an YRh/AlN(000$\bar{1}$) Schottky junction was studied in ML-r2SCAN with HSE06 band edges (remark: this method failed a lab check), where its n-type barrier height equals 2.7 eV.